## Be₂SiO₄ in Pnnm, #58
ML-r2SCAN results
electronic permittivity by r2SCAN: 2.92